Machine-learning estimates, not calculations

wurtzite AlN in P63mc, vacancy of N next to interstitial vanadium (V, which isn't a vacancy) by estimated HSE06 → binding energy (positive if they attract) (between neutral defects) 2.87 eV